Estimates from a network trained on simulations (not first-principles results)

- tetragonal BaTiO3(100) with an AlB2-type YSi2(10-10) overlayer: ML-r²SCAN+rVV10 with HSE06 band edges (remark: this method failed a lab check) hole barrier 3.10 eV
- K2SnSi3As6 [P1], at 300 K: ML-DFT (r2SCAN) lattice thermal conductivity 0.81 W/(m K)
- SrB2S4 [Pbcn]: ML-r²SCAN shifted to the HSE06 gap estimated onset above band gap 0.213 eV
- Mg4UZn6Fe2Si2Au12 [Cmcm, #63]: ML-DFT (r2SCAN) mean interband ε2 from 800 to 2500 nm 58.7
- NH4Li(H2AsO4)2 [P-62m, #189]: ML-r²SCAN+rVV10 shifted to the HSE06 gap onset of direct absorption at 10 per μm 7.32 eV
- Sr2Lu3Al5 [Ibam]: ML-DFT (r2SCAN) reflectance (650 nm) 55.2 %
- ZnSe1−xTex (x = 0.125)/In0.1875Al0.8125As0.9375P0.0625 interface on GaAs(001): ML-HSE06 with spin–orbit coupling estimated first layer's gap 2.06 eV
- MgF2(110)/PbSe(100) stack, coincidence cell 2: ML-r²SCAN+rVV10 with HSE06 band edges conduction offset (film less substrate) 2.72 eV